# Predictions of a model fitted to DFT

| crystal | symmetry | method | efficiency of an ideal solar cell 0.5 μm thick by direct absorption [%] |
|---|---|---|---|
| BaLi6F8 | R-3 | ML-r²SCAN shifted to the HSE06 gap | 0.0 |